ScP/diamond (001) stack; ML-r2SCAN with HSE06 band edges (remark: this method failed a lab check); electron barrier height: 4.19 eV